Estimates for ideal, clean interfaces

When Cmcm SrSn(010) on I4/mmm Mn3Ga(001) is calculated with ML-r²SCAN+rVV10, the ideal work of separation is 1.34 J/m².

We ran ML-r²SCAN+rVV10 on I4/mcm TiSb2(101) on I4/mmm WSi2(101) and found that its ideal work of separation is 1.96 J/m².

We ran ML-r²SCAN+rVV10 on Fm-3m CoSi2(111) on Cmcm FeAl6(001) and found that its ideal work of separation is 2.79 J/m².

When Pm-3m RuAl(100) on R-3m RbSmS2(0001) is calculated with ML-r²SCAN+rVV10 (remark: this method failed a lab check: work of separation), the ideal work of separation is 0.63 J/m².

We ran ML-r²SCAN+rVV10 on Pbcn Mo2C(010) on I4122 CdAs2(100) (remark: this method failed a lab check: work of separation) and found that its ideal work of separation is 2.4 J/m².

When a film of ThRh$_3$(110) on MgGeAs$_2$(110) is calculated with ML-r²SCAN+rVV10 (remark: this method failed a lab check: work of separation), the ideal work of separation is 3.33 J/m².

When a film of HgIn(10-14) on Zr$_2$Se(010) is calculated with ML-r²SCAN+rVV10, the ideal work of separation is 2.04 J/m².

We ran ML-r²SCAN+rVV10 on a film of Rh(110) on hexagonal C(0001) and found that its ideal work of separation is 1.09 J/m².